Predictions of a model fitted to DFT for known or invented materials (not first-principles results).

formula	space group	system	theory	remark	result
YBa4Te3(100)	Pm-3m	-	ML-RPBE	-	adsorption energy of H by RPBE -0.6 eV
a-Si15Sb41Te44 (at.%)	-	-	ML-r²SCAN	a learned potential made the glass	static dielectric constant 28
a-Ga15Ge7Te78 (at.%)	-	-	ML-r2SCAN+D3	a learned potential made the glass	formation energy 0.0 eV/atom
MgZn2BeS4	Pc	-	ML-r2SCAN, averaged at 300 K, over all directions	-	mean hole mass 1.1 mₑ
CrCa5Br2O12	P31	-	ML-r²SCAN	-	predicted band gap 1.4 eV
IrAsS	R3m	-	ML-r2SCAN+rVV10	-	mean lattice thermal conductivity with one isotope of each element at 300 K by the Boltzmann equation in r2SCAN 54 W/(m K)
Zn2Co6B	Fm-3m	(331) surface	ML-RPBE	-	adsorption energy of H by RPBE -0.5 eV
tantalum nitride (100)–ML zirconium trisulfide interface	-	-	ML-r2SCAN+rVV10 with HSE06 band edges	this method failed a lab check	electron barrier 0.1 eV
ZrZn2GeN4	Pc	-	ML-r²SCAN	-	shear modulus 73 GPa
MoCrF6(01-12)	R-3	from the bulk band edges	ML-HSE06	-	ionization potential 7.9 eV
rhenium (0001) on a rock salt-type potassium chloride (001) substrate	-	-	ML-r2SCAN+rVV10 with HSE06 band edges	-	electron barrier 2.8 eV
Pd2MnY3	Pmmm	-	ML-r²SCAN	-	formation energy -0.6 eV/atom